{"compound": "gold(III) phosphate (AuPO₄)", "space_group": "C2/c, no. 15", "system": "native O interstitial", "method": "ML-hybrid DFT (HSE06)", "remark": "further charges may be stable", "ε(0/1+) − E_v [eV]": 0.70}
{"compound": "AgCuAl2Te4", "space_group": "I-42m", "system": "V on Cu's site", "method": "ML-r2SCAN+rVV10 with HSE06 band edges", "remark": "further charges may be stable", "ε(0/1+) − E_v [eV]": 1.18}